{"formula": "rhombohedral In15GaO24", "sg": "R-3, no. 148", "case": "(0001) facet, from the bulk band edges", "xc": "ML-HSE06", "ionization energy [eV]": 7.7}
{"formula": "βII-Li2ZnSiO4", "case": "(120) facet, from the bulk band edges", "xc": "ML-HSE06", "ionization energy [eV]": 7.3}
{"formula": "BaGeO3", "sg": "C2/c", "case": "(001) surface, from the bulk band edges", "xc": "ML-r2SCAN", "ionization energy [eV]": 6.1}
{"formula": "trigonal Ba5Bi2Te2S6", "sg": "P-3m1, no. 164", "case": "(10-10) facet, from the bulk band edges", "xc": "ML-HSE06", "ionization energy [eV]": 4.4}
{"formula": "monoclinic CdSr4S5", "sg": "Cm, no. 8", "case": "(20-1) facet, from the bulk band edges", "xc": "ML-r2SCAN", "ionization energy [eV]": 4.9}
{"formula": "RbSbO3", "sg": "P-1", "case": "(010) surface, from the bulk band edges", "xc": "ML-HSE06", "ionization energy [eV]": 5.1}
{"formula": "monoclinic RaGd2Zn4Cu6O14", "sg": "P2/m, no. 10", "case": "(013) facet, from the bulk band edges", "xc": "ML-r2SCAN", "ionization energy [eV]": 4.7}
{"formula": "orthorhombic Ba2AlNbO6", "sg": "Pmc21, no. 26", "case": "(012) facet, from the bulk band edges", "xc": "ML-r2SCAN", "ionization energy [eV]": 5.5}
{"formula": "monoclinic Ca2CoSbO6", "sg": "P21/c, no. 14", "case": "(110) facet, from the bulk band edges", "xc": "ML-r2SCAN+U", "ionization energy [eV]": 5.8}
{"formula": "tetragonal NaTlCu2F8", "sg": "I422, no. 97", "case": "(100) facet, from the bulk band edges", "xc": "ML-r2SCAN", "ionization energy [eV]": 8.5}
{"formula": "monoclinic CoSrSi2O6", "sg": "C2/c, no. 15", "case": "(110) facet, from the bulk band edges", "xc": "ML-r2SCAN", "ionization energy [eV]": 6.1}
{"formula": "rhombohedral CeTh2As4", "sg": "R-3m, no. 166", "case": "(10-17) facet, from the bulk band edges", "xc": "ML-r2SCAN+rVV10", "ionization energy [eV]": 4.4}